Values estimated by a neural network for possibly hypothetical materials (not first-principles results).

Compound & Symmetry & Theory & Density [g/cm³] \\
\hline
TaNbY2 & P4/mmm & ML-r2SCAN meta-GGA & 7.60 \\